compound; symmetry; method; hydrostatic bulk modulus [GPa]
Sr₄RhZn; C2/c, monoclinic; ML-r2SCAN; 22
CdMnIn₂Te₄; I-42m, tetragonal; ML-r²SCAN+rVV10; 33